ML-r²SCAN+rVV10 gives a neutral tellurium vacancy defect (v_Te) in SnCa3Te4 in R3m a total magnetic moment difference (cell with one vacancy minus perfect cell) of -0.002 Bohr magnetons. ML-r2SCAN meta-GGA gives a neutral palladium vacancy defect (v_Pd) in Pd17La2Ba5 in P-3m1 a total magnetic moment difference (cell with one vacancy minus perfect cell) of 0.001 Bohr magnetons. ML-r2SCAN meta-GGA gives a neutral vanadium vacancy defect (Va_V) in AuPbVMg in P3m1 a total magnetic moment difference (cell with one vacancy minus perfect cell) of 2.460 Bohr magnetons. ML-r2SCAN meta-GGA predicts that a neutral iron vacancy defect (v_Fe) in Ir2FeNb in Cmcm has a total magnetic moment difference (cell with one vacancy minus perfect cell) of 2.647 Bohr magnetons. ML-r²SCAN+rVV10 predicts that a neutral Pd vacancy in Na3Pd4Sc3Te14 in R3m has a total magnetic moment difference (cell with one vacancy minus perfect cell) of -0.001 Bohr magnetons. ML-r2SCAN meta-GGA predicts that a neutral lutetium vacancy defect (v_Lu) in MoLu6Sb2 in P-6 has a total magnetic moment difference (cell with one vacancy minus perfect cell) of 0.008 Bohr magnetons. ML-HSE06 hybrid DFT gives a neutral oxygen vacancy defect (v_O) in NbO5As in P2/m a total magnetic moment difference (cell with one vacancy minus perfect cell) of -0.002 Bohr magnetons. ML-r²SCAN+U predicts that a neutral oxygen vacancy defect (v_O) in HfCrSbO6 in P42nm has a total magnetic moment difference (cell with one vacancy minus perfect cell) of -0.002 Bohr magnetons. ML-r2SCAN meta-GGA predicts that a neutral calcium vacancy defect (v_Ca) in Au2Ca in Imma has a total magnetic moment difference (cell with one vacancy minus perfect cell) of -0.003 Bohr magnetons. ML-r²SCAN+U predicts that a neutral phosphorus vacancy defect (v_P) in P2Ir6O13 in P4/mmm has a total magnetic moment difference (cell with one vacancy minus perfect cell) of 0.121 Bohr magnetons. ML-r2SCAN meta-GGA predicts that a neutral oxygen vacancy defect (v_O) in SnPtO4 in C2/m has a total magnetic moment difference (cell with one vacancy minus perfect cell) of -0.008 Bohr magnetons. ML-r2SCAN meta-GGA predicts that a neutral oxygen vacancy defect (v_O) in ThTa8Sr7O24 in Pm has a total magnetic moment difference (cell with one vacancy minus perfect cell) of 0.003 Bohr magnetons. ML-r²SCAN+U predicts that a neutral oxygen vacancy defect (Va_O) in VBaGeO5 in P21/c has a total magnetic moment difference (cell with one vacancy minus perfect cell) of 0.010 Bohr magnetons. ML-r²SCAN+rVV10 gives a neutral Se vacancy in Cd2Ga8As7PSe2 in P-1 a total magnetic moment difference (cell with one vacancy minus perfect cell) of 0.001 Bohr magnetons. ML-r2SCAN meta-GGA gives a neutral tellurium vacancy defect (v_Te) in HgBa2Te3 in Pnma a total magnetic moment difference (cell with one vacancy minus perfect cell) of 0.000 Bohr magnetons. ML-r2SCAN meta-GGA predicts that a neutral nitrogen vacancy defect (v_N) in Ga3Y5N8 in R-3m has a total magnetic moment difference (cell with one vacancy minus perfect cell) of 0.106 Bohr magnetons. ML-r2SCAN meta-GGA predicts that a neutral calcium vacancy defect (v_Ca) in Cu7Ca2 in Cmcm has a total magnetic moment difference (cell with one vacancy minus perfect cell) of 0.002 Bohr magnetons. ML-r²SCAN+rVV10 gives a neutral barium vacancy defect (v_Ba) in Ba3Ge2PtSe9 in Imma a total magnetic moment difference (cell with one vacancy minus perfect cell) of 0.005 Bohr magnetons. ML-r2SCAN meta-GGA predicts that a neutral platinum vacancy defect (v_Pt) in Zn5Pt6Y3 in Immm has a total magnetic moment difference (cell with one vacancy minus perfect cell) of 0.001 Bohr magnetons. ML-r2SCAN meta-GGA predicts that a neutral carbon vacancy defect (v_C) in PdW7C8 in P-6m2 has a total magnetic moment difference (cell with one vacancy minus perfect cell) of 0.003 Bohr magnetons. ML-r²SCAN+U gives a neutral oxygen vacancy defect (Va_O) in V2Li3GeBO10 in P21/c a total magnetic moment difference (cell with one vacancy minus perfect cell) of 0.054 Bohr magnetons. ML-r2SCAN meta-GGA predicts that a neutral nitrogen vacancy defect (v_N) in W5Hf3N3 in C2/m has a total magnetic moment difference (cell with one vacancy minus perfect cell) of 0.002 Bohr magnetons. ML-r2SCAN meta-GGA predicts that a neutral O vacancy in ZrGeO4 in P2/c has a total magnetic moment difference (cell with one vacancy minus perfect cell) of 0.000 Bohr magnetons. ML-r2SCAN meta-GGA predicts that a neutral nitrogen vacancy defect (v_N) in Cr7Ti18Na3N13 in R-3m has a total magnetic moment difference (cell with one vacancy minus perfect cell) of 0.039 Bohr magnetons. ML-r2SCAN meta-GGA gives a neutral oxygen vacancy defect (v_O) in TlAl2AsSeO8 in Pca21 a total magnetic moment difference (cell with one vacancy minus perfect cell) of 0.002 Bohr magnetons. ML-r2SCAN meta-GGA predicts that a neutral nitrogen vacancy defect (v_N) in WGa2N4 in Pna21 has a total magnetic moment difference (cell with one vacancy minus perfect cell) of 0.994 Bohr magnetons. ML-r2SCAN meta-GGA predicts that a neutral nitrogen vacancy defect (v_N) in InMg3N3 in P21/c has a total magnetic moment difference (cell with one vacancy minus perfect cell) of 0.017 Bohr magnetons. ML-r2SCAN meta-GGA predicts that a neutral nitrogen vacancy defect (v_N) in Hf2NaN3 in P63/mmc has a total magnetic moment difference (cell with one vacancy minus perfect cell) of 0.004 Bohr magnetons. ML-r2SCAN meta-GGA gives a neutral nitrogen vacancy defect (v_N) in BeMnN2 in Cmcm a total magnetic moment difference (cell with one vacancy minus perfect cell) of 0.655 Bohr magnetons. ML-r²SCAN+rVV10 gives a neutral mercury vacancy defect (v_Hg) in In2HgAu in P42/mnm a total magnetic moment difference (cell with one vacancy minus perfect cell) of 0.000 Bohr magnetons. ML-r2SCAN meta-GGA gives a neutral zinc vacancy defect (v_Zn) in ZnIrRhSi in F-43m a total magnetic moment difference (cell with one vacancy minus perfect cell) of -0.001 Bohr magnetons. ML-r2SCAN meta-GGA gives a neutral iron vacancy defect (v_Fe) in Pd3FeW2 in P4/mmm a total magnetic moment difference (cell with one vacancy minus perfect cell) of 3.614 Bohr magnetons.